Approximate values from a learned model for real and hypothetical materials (not calculations).

With ML-r2SCAN, we obtain for the Y–Te exchange defect in Y12TeWO24 [Pmn21, no. 31] (charge: 0) an energy cost of swapping two nearby atoms of 2.5 eV.
With ML-r2SCAN+rVV10, we obtain for a-Y0.67Si0.33O1.67 (remark: a learned potential made the glass) an E of 102 GPa.
Calculations on RhSi on 4H-SiC(0001) with ML-r2SCAN yield an areal energy density of the interface of 1.7 J m-2.
With ML-r2SCAN with HSE06's shift, we obtain for amorphous Si62Hf28Zr10 oxynitride with 20% N (remark: a learned potential made the glass; this method failed a lab check) an estimated Tauc band gap of 4.5 eV.
With ML-r2SCAN+rVV10 with HSE06 band edges, we obtain for nickel monoboride (111) on top of cesium germanium iodide (11-20) (remark: this method failed a lab check) a Schottky barrier height for electrons of 0.8 eV.
With ML-PBEsol, we obtain for the (102) surface of RbCu4S3 [P4/mmm] an electron work function of 4.3 eV.
With ML-DD-RSH-CAM, we obtain for a silicon monovacancy in strontium disilicide [Pnma, no. 62] (remark: further charges may be stable) a (+/0) level relative to the valence band maximum of 0.5 eV.
With ML-r2SCAN with HSE06's shift, we obtain for a-La0.44Al0.42Ti0.14O1.57 (remark: a learned potential made the glass; this method failed a lab check) an estimated Tauc band gap of 4.8 eV.
Calculations on In0.5625Al0.25Ga0.1875As/Zn0.4375Cd0.3125Mg0.25Se on InP(001) with ML-HSE06 + spin-orbit coupling (remark: this method failed a lab check) yield a valence band lineup (In0.5625Al0.25Ga0.1875As measured from Zn0.4375Cd0.3125Mg0.25Se) of 0.9 eV.
Calculations on Ca2SnO4 [Pbca] with ML-r2SCAN yield an electron band mass of 0.5 m_e.
Calculations on the Hg6Y2W3O18(01-12) surface [R-3m, no. 166] (from the bulk band edges) with ML-r2SCAN yield an ionisation energy of 6.8 eV.
With ML-r2SCAN, we obtain for the Bi–Nb exchange defect in BiNb3O9 [P21/m, no. 11] (charge: 0) an energy cost of swapping two nearby atoms of 2.4 eV.
With ML-HSE06, we obtain for a copper interstitial defect in Ca3SiO [Imma, no. 74] (remark: further charges may be stable) a (+/0) level relative to the valence band maximum of 0.5 eV.
With ML-r2SCAN+rVV10 with HSE06 band edges, we obtain for Rh(001) on La2O3(0001) (A-type sesquioxide structure) a Schottky barrier height for electrons of 2.5 eV.
Calculations on the AuGe2(0001) surface [P-3m1, no. 164] with ML-r2SCAN+rVV10 yield an electron work function of 4.7 eV.
With ML-HSE06, we obtain for Li3ScSrNbN4 [Cc, no. 9] a heat of formation of -1.0 eV atom⁻¹.